Within ML-DFT-r2SCAN, CdAl6Sr2O12 (P2_1, monoclinic) is found to have a hole eff. mass of 8.0 m_0.
Within ML-r2SCAN+rVV10, Li5SbTe (I4_1md, tetragonal) is found to have a hole eff. mass of 0.55 m_0.
Within ML-DFT-r2SCAN, PbCdMgRb3F9 (Pnma, orthorhombic) is found to have a hole eff. mass of 3.06 m_0.
Within ML-DFT-r2SCAN, Cu2YbKF8 (I422, tetragonal) is found to have a hole eff. mass of 28.3 m_0.
Cu3Y8La4O21 (Pc, monoclinic) was studied in ML-DFT-r2SCAN, where its hole eff. mass equals 12.4 m_0.
Cu2CaF12 (P-4m2, tetragonal) was studied in ML-r2SCAN+rVV10, where its hole eff. mass equals 4.5 m_0.
Gd2Ba7Si8O26 (P2/c, monoclinic) was studied in ML-DFT-r2SCAN, where its hole eff. mass equals 15.5 m_0.
HfCu2O4 (P2_1, monoclinic) was studied in ML-DFT-r2SCAN, where its hole eff. mass equals 6.2 m_0.
Within ML-r2SCAN+rVV10, Si13H8ClNO4 (Cc, monoclinic) is found to have a hole eff. mass of 2.20 m_0.
Within ML-HSE06 with spin-orbit coupling where it matters, averaged at 300 K, over all directions, wurtz-stannite CdAg2GeS4 is found to have a HSE06 mean hole effective mass mh* of 0.95 m_0.
SrSn2O3 (Cmcm) was studied in ML-DFT-r2SCAN, where its hole eff. mass equals 0.64 m_0.
NiC8H12S4 (P-1, triclinic) was studied in ML-r2SCAN+rVV10, where its hole eff. mass equals 2.46 m_0.
Within ML-DFT-r2SCAN, Sr3Mg3ZnAs6Ru2O24 (P2_1/c, monoclinic) is found to have a hole eff. mass of 19.5 m_0.
CsK3Cd2Sn2 (R-3) was studied in ML-DFT-r2SCAN, where its hole eff. mass equals 1.50 m_0.
Within ML-r2SCAN+rVV10, C18H10Cl2O2 (C2/m) is found to have a hole eff. mass of 5.3 m_0.
ZnLaSrSbO6 (P2_1, monoclinic) was studied in ML-DFT-r2SCAN, where its hole eff. mass equals 1.92 m_0.
C12H2F8N2S4 (P2_1, monoclinic) was studied in ML-r2SCAN+rVV10, where its hole eff. mass equals 5.4 m_0.
Within ML-DFT-r2SCAN, VRaKO4 (Pnma, orthorhombic) is found to have a hole eff. mass of 4.5 m_0.
HfFr2Br4F2 (C2/m, monoclinic) was studied in ML-r2SCAN+rVV10, where its hole eff. mass equals 1.65 m_0.
Within ML-r2SCAN+rVV10, Rb3AsS3 (P2_13, cubic) is found to have a hole eff. mass of 18.5 m_0.
Na2MgCdSb2 (Fm-3m) was studied in ML-r2SCAN+rVV10, where its hole eff. mass equals 0.45 m_0.
Within ML-DFT-r2SCAN, Sr2YNbO6 (P21/c) is found to have a hole eff. mass of 5.3 m_0.
Within ML-r2SCAN+rVV10, magnesium tetrafluoroborate (C2/m, monoclinic) is found to have a hole eff. mass of 11.6 m_0.
TaIF3 (C2/m, monoclinic) was studied in ML-r2SCAN+rVV10, where its hole eff. mass equals 3.5 m_0.